Learned estimates of DFT results for real and hypothetical materials (not first-principles results):

## RhIn/BP (110) stack
ML-r2SCAN meta-GGA results
interface energy E_int: 1.51 J/m2

## ScPd/InGaP2 (001) stack
ML-r2SCAN meta-GGA results
interface energy E_int: -0.30 J/m2